The following values are all machine-learning estimates of the named functional's results, rather than calculations or measurements. Some random noise has been added.

Within the ML-r2SCAN approximation, the relaxed interfacial work of separation for the CuAu(101)/Ta2Si(112) (CuAl2 structure) boundary decorated with 13.1 B atoms per square nanometre (remark: not checked against measurements) takes the value about 1.9 J/m².
Our ML-r2SCAN+rVV10 estimate of the relaxed work of separation (cost per unit area of detaching the film, with the impurity on the more favourable face) for the Sn(100)/ZrSiO4(100) (zircon structure) interface after the addition of S at an areal density of 3.8 nm^-2 (remark: this method failed a lab check: a work of adhesion's change between two substrates) is 0.44 J/m².
Method: ML-r2SCAN+rVV10; property: work of separation; structure: a layer of Ca(111) on a substrate of Al-ended V2AlC(0001) (211 MAX structure) with S impurities at 3.2e14 cm⁻² sandwiched between them (remark: this method has passed no lab check, and failed one on pairs that react); value: about 2.0 J/m2.
In the ML-r2SCAN description of B-ended CuAl2-type Ta2B(001) covered first with 12.0 atoms/nm² of Cl and then with Nb(110) (remark: not checked against measurements), the relaxed separation work is 0.4 J/m².
Within ML-r2SCAN, the work of separation for NiAl(110)/YB2(10-11) (aluminium diboride structure) with 1.3e15 H atoms per square centimetre between film and substrate (remark: not checked against measurements) comes to 0.8 J/m2.
For Cu(111)/orthorhombic perovskite-type NaTaO3(010) with an amount of F equivalent to 3/4 ML between film and substrate (remark: not checked against measurements), we find the ML-r2SCAN work of adhesion (energy per area to part the interface into relaxed surfaces, leaving the impurity where the energy is lower) to be 1.0 J/m².
For the work of separation after relaxation of Ni(111) bonded to rutile-type IrO2(110) with H impurities at 1.4e15 cm⁻² in between (remark: this method has passed no lab check, and failed one on pairs that react), ML-r2SCAN+rVV10 yields 1.2 J/m2.
We consider O-ended delafossite-type PdCoO2(0001) covered first with 8.8e14 C atoms per square centimetre and then with Fe(110) (remark: this method has passed no lab check, and failed one on pairs that react), for which the ML-r2SCAN+rVV10 separation energy per unit area (after relaxation, impurity kept on the side that minimizes the energy) is about 2.8 J/m2.
The ML-r2SCAN+rVV10 value of the impurity-modified work of separation for In(101) in contact with Ta-ended ε-Fe2N-type Ta2N(0001) across an interface containing 1.2e15 atoms/cm² of Cl (remark: this method has passed no lab check, and failed one on pairs that react) is about 0.4 J/m2.
We consider the Cr(110)-on-rock salt-type NbN(001) interface carrying 0.40 ML of N (remark: this method has passed no lab check, and failed one on pairs that react), for which the ML-r2SCAN+rVV10 separation energy per unit area (after relaxation, impurity kept on the side that minimizes the energy) is 2.6 J/m2.
The relaxed adhesion energy (work per area to split the interface, minimized over which surface keeps the impurity) for the Fe(110)/B-ended aluminium diboride-type TiB2(0001) boundary decorated with 4.7 atoms of C per square nanometre (remark: not checked against measurements), according to ML-r2SCAN, is 4.2 J/m².
The ML-r2SCAN+rVV10 data give the work of separation (relaxed, with the impurity staying on whichever surface gives the lower energy) for a layer of Cu(111) on a substrate of orthorhombic perovskite-type LaScO3(100) with C impurities at 1.1e15 cm⁻² sandwiched between them (remark: this method failed a lab check: a work of adhesion's change between two substrates) as 1.2 J/m².
Using ML-r2SCAN, we find that the work of adhesion (energy per area to part the interface into relaxed surfaces, leaving the impurity where the energy is lower) for an interface holding F at 8.2 atoms per nm² between Sn(100) and C54-type TiSi2(010) (remark: not checked against measurements) is 0.17 J/m2.
